Values estimated by a neural network (not first-principles results):

Calculations on the (1 0 0) facet of CaTi2O5 (Pbam) (from the bulk band edges) with ML-HSE06 yield an ionization potential (IP) of 7.90 eV. With ML-r²SCAN, we obtain for Fe77P12Ga11 metallic glass (remark: a learned potential made the glass; the modulus is about 15% above a fully relaxed glass's) a Young's modulus (Y) of 137 GPa.